a (010)-oriented BaCaF7Rh surface [P2/c] (from the bulk band edges) was studied in ML-r²SCAN+U, where its ionization potential (IP) equals 6.96 eV.